compound & space group & system & theory & remark & result \\
\hline
Ba0.5Pb0.5SnO3–YInO3 heterointerface, coherently strained to (001)-oriented GdScO3 & - & - & an ML model of a dielectric-dependent hybrid + spin-orbit coupling & this method failed a lab check & hole barrier from the first layer into the second -0.09 eV \\
ZnTe(001) contacted by BaSi6 & - & - & ML-r2SCAN meta-GGA & - & interface energy -0.85 J/m² \\
AlAuZn2S4 & I-42m & - & ML-HSE06 hybrid DFT & - & predicted band gap 2.56 eV \\
AlZnSbTe & Pmm2 & - & ML-DD-r2SCANH with spin-orbit coupling & - & predicted band gap 1.63 eV \\
ZnAuPdNb & P4mm & - & ML-r2SCAN meta-GGA & - & shear modulus 55 GPa \\
AlGaNa2Se4 (100) surface & I-4 & from the bulk band edges & ML-HSE06 hybrid DFT & - & ionization potential 6.94 eV \\
Ni10Zr4Hf6Sb5 & P1 & - & ML-r2SCAN meta-GGA & - & predicted band gap 0.00 eV \\
CaSb4Te7 & P-3m1 & Sb and Ca on each other's sites, charge: 0 & ML-r2SCAN meta-GGA & - & energy to exchange two nearby atoms 0.19 eV \\
HfAu4 & I4/m & (121) surface & ML-r2SCAN meta-GGA & - & work function 4.82 eV \\
La0.5Bi0.5ScO3–Ba0.5Ca0.5SnO3 heterointerface, coherently strained to (001)-oriented KTa0.25Nb0.75O3 & - & - & an ML model of a dielectric-dependent hybrid + spin-orbit coupling & this method failed a lab check & hole barrier from the first layer into the second 1.68 eV \\
W6BeLu2SrO16 & P1 & - & ML-r2SCAN meta-GGA & - & static dielectric constant 15.7 \\
H10C9O2 & Fmm2 & - & ML-HSE06, on the structure from r2SCAN+U & - & electronic permittivity 2.71 \\
P4/nmm BiOF(001) on I4/mmm Ba2SnO4(001) & - & - & ML-r2SCAN+rVV10 with HSE06 band edges & - & valence offset (film less substrate) -1.31 eV \\
Gd13Mg4Bi3Cl12O22 & P2 & - & ML-HSE06 hybrid DFT & - & electronic permittivity 3.73 \\
Cr2LiPt3 & Pmmm & neutral Cr vacancy, Cr-rich & ML-r2SCAN meta-GGA & - & formation energy 1.88 eV \\
Tl5Pd2Na5 & R-3m & - & ML-DFT (PBEsol) & - & bulk modulus 31.2 GPa \\
Ni(001) deposited on NaTaO3(120) & - & - & ML-r2SCAN+rVV10 with HSE06 band edges & - & electron barrier 0.36 eV \\
Nb3Si2(100)/AlWO4(20-1) & - & - & ML-r2SCAN+rVV10 & this method failed a lab check & work of separation 2.14 J/m² \\
metallic rhodium & Fm-3m & arsenic dissolved at low concentration & ML-r2SCAN meta-GGA & - & heat of solution from its element -0.21 eV \\
Cmcm NaAlF4(010) on Imma Zn2SnO4(001) [spinel (100)] & - & - & ML-r2SCAN+rVV10 with HSE06 band edges & - & valence offset (film less substrate) -3.69 eV \\
a-Si0.6Hf0.4O1.71N0.19 deposited on GaSb & - & - & ML-r2SCAN with hybrid band edges & a learned potential made the glass; this method failed a lab check & electron barrier 3.02 eV \\
amorphous Nb95Mo5 at 2.432 g/cm³ & - & - & ML-r2SCAN+rVV10 & a learned potential made the glass & Young's modulus 120 GPa \\
AlN(0001) contacted by ScSi & - & - & ML-r2SCAN with HSE06 band edges & this method failed a lab check & electron barrier 2.15 eV \\
Sn6Np3Mg6Na9N26 & P-1 & - & ML-r2SCAN meta-GGA & - & hole mass 5.5 m_e \\
Si0.67Mg0.33O1.67 glass & - & - & ML-HSE06 hybrid DFT & a learned potential made the glass & predicted gap with tail states 5.51 eV \\
Sb3Cr on top of a-Al2O3 & - & - & ML-r2SCAN meta-GGA & a learned potential made the glass & unrelaxed work of separation 0.25 J/m² \\
B0.43Ba0.31Si0.26O1.48 glass & - & - & ML-r2SCAN+rVV10 & a learned potential made the glass & formation energy -2.95 eV/atom \\
La3In5S12 & Ia-3d & (110) surface & ML-r2SCAN+rVV10 & - & ionization potential 5.71 eV \\
Ga3InSb4 & P-43m & Ga-on-In antisite, optimal growth conditions for forming the defect & ML-r2SCAN+rVV10 with HSE06 band edges & further charges may be stable & formation energy with Fermi level in mid gap -0.06 eV \\
LaInO3–NaTa0.5Sb0.5O3 heterointerface, coherently strained to (001)-oriented SrTiO3 & - & - & an ML model of a dielectric-dependent hybrid + spin-orbit coupling & this method failed a lab check & electron barrier from the first layer into the second -0.57 eV \\
ZnCuPt2 & P4/mmm & - & ML-r2SCAN meta-GGA & - & resistivity at 300 K 4.8 μΩ cm \\
CuInNpSe3 & Cmcm & N on Se's site & ML-r2SCAN with HSE06 band edges & further charges may be stable & transition level above valence band (0/-1) 0.10 eV \\